Estimates, from a fitted model

Columns: ML-estimated high-frequency dielectric constant; ML-estimated highest Raman-active frequency [cm⁻¹]
Al0.6016In0.0384Sc0.13Ga0.23N 4.65 806
MgZn₂P₂ [No. 164] 10.1 318
Tb3Sc3GeS11 7.1 392
CsCo₂F₇ 2.54 624
Zr₀.₉₅Hf₀.₀₅Br₃.₁ 8.6 265
Cs₃Cd₂I₄Cl₃ 3.37 219
Li₂O₃ 3.37 904
Mg3SeF12 1.80 714